Approximate values: calculated results with some random noise added.

Estimated complex binding energy (energy cost of separating the pair) for neutral defects for a Li interstitial defect adjacent to Lu at the Hf position (Li_i–Lu_Hf) in monoclinic hafnium oxide (approximate HSE): about 5.08 eV.
The table lists the approximate HSE complex binding energy (energy cost of separating the pair) for neutral defects for a substitutional In impurity adjacent to a substitutional As impurity (In_Ge–As_Ge) in Ge (germanium) as 1.4 eV.
Here the complex binding energy (energy cost of separating the pair) for neutral defects for Y at the Zr position adjacent to F at the O position (Y_Zr–F_O) in ZrSiO4 (zirconium silicate) (I4_1/amd) is given by approximate HSE as 5.9 eV.
Applied to a missing Si atom adjacent to S at the C position (V_Si–S_C) in 4H-silicon carbide (remark: S_C–v_Si can rearrange into a lower defect; v_Si can rearrange into a lower defect), approximate HSE gives the complex binding energy (energy cost of separating the pair) for neutral defects as about 6.22 eV.
If approximate HSE is used for Sn at the Ga position adjacent to In at the Ga position (Sn_Ga–In_Ga) in β-gallium oxide, the resulting complex binding energy (energy cost of separating the pair) for neutral defects is about -0.1 eV.
With approximate HSE, the complex binding energy (energy cost of separating the pair) for neutral defects for F on O's site next to In on Ga's site in beta-Ga2O3 (C2/m) is 0.1 eV.
Within the approximate HSE approximation, the complex binding energy (energy cost of separating the pair) for neutral defects for N at the O position adjacent to Al at the Y position (N_O–Al_Y) in cubic yttrium oxide (Ia-3) takes the value about 0.80 eV.
If approximate HSE is used for S at the O position adjacent to Ga at the Si position (S_O–Ga_Si) in α-quartz silica, the resulting complex binding energy (energy cost of separating the pair) for neutral defects is about 1.90 eV.
Here the complex binding energy (energy cost of separating the pair) for neutral defects for a missing Al atom adjacent to Zr at the Al position (V_Al–Zr_Al) in AlN (aluminum nitride) (remark: v_Al can rearrange into a lower defect) is given by approximate HSE as about 3.87 eV.
The approximate HSE data give the complex binding energy (energy cost of separating the pair) for neutral defects for Sc at the Ga position adjacent to C at the N position (Sc_Ga–C_N) in GaN (gallium nitride) as -0.25 eV.
We consider a missing Mo atom adjacent to Cl at the S position (V_Mo–Cl_S) in 2H-molybdenum disulfide (P6_3/mmc), for which the approximate HSE complex binding energy (energy cost of separating the pair) for neutral defects is 2.66 eV.
Checked the approximate HSE complex binding energy (energy cost of separating the pair) for neutral defects for a substitutional Sn impurity adjacent to a substitutional Sn impurity (Sn_C–Sn_C) in cubic diamond (carbon) (remark: Sn_C–Sn_C(0) may not be converged) and got -4.64 eV.
[approximate HSE] The complex binding energy (energy cost of separating the pair) for neutral defects for O at the As position adjacent to N at the As position (O_As–N_As) in GaAs (gallium arsenide) is about 0.89 eV.
The approximate HSE result for the complex binding energy (energy cost of separating the pair) for neutral defects of C on As's site next to O on As's site in zinc-blende AlAs (F-43m) is about 1.85 eV.
Q: What is the approximate HSE complex binding energy (energy cost of separating the pair) for neutral defects for Sc at the Ga position adjacent to C at the N position (Sc_Ga–C_N) in GaN (gallium nitride)? A: about 0.2 eV.
Turning to Zr on Al's site next to interstitial H in α-Al2O3 (R-3c), the approximate HSE complex binding energy (energy cost of separating the pair) for neutral defects amounts to about 3.6 eV.
With exchange and correlation described by approximate HSE, the complex binding energy (energy cost of separating the pair) for neutral defects for F on C's site next to vanadium (V, which isn't a vacancy) on Si's site in 4H-SiC (P63mc) is 1.91 eV.
If you need the complex binding energy (energy cost of separating the pair) for neutral defects for Ge at the Zr position adjacent to Cl at the O position (Ge_Zr–Cl_O) in monoclinic zirconia (P2_1/c), approximate HSE gives about 1.52 eV.
